NH₄HPO₃F in #2 by ML-r2SCAN+rVV10 => electron effective mass 0.57 m_0
O₁₈H₁₆N₄Pt in #15 by ML-r2SCAN+rVV10 => electron effective mass 13.2 m_0
Zn3As2S8 in P-3m1 by ML-r2SCAN => electron effective mass 0.46 m_0
TlBiCuCl₆ in #5 by ML-r2SCAN+U => electron effective mass 20.1 m_0
MgZr₄Ag₂S₁₀ in #74 by ML-r2SCAN => electron effective mass 0.57 m_0
AgInTeSe in #24 by ML-r2SCAN+rVV10 => electron effective mass 0.074 m_0
Li₂PdReO₆ in #146 by ML-r2SCAN => electron effective mass 1.35 m_0
Cs₃YBi₂Se₆ in #12 by ML-r2SCAN+rVV10 => electron effective mass 0.42 m_0
Tl₂MoO₆ in #2 by ML-r2SCAN => electron effective mass 0.51 m_0
Rb₆CaCl₈ in #148 by ML-r2SCAN+rVV10 => electron effective mass 0.47 m_0
PtTi₂O₆ in #30 by ML-r2SCAN => electron effective mass 1.36 m_0
Ca₈Sb₅Br in #82 by ML-r2SCAN+rVV10 => electron effective mass 1.08 m_0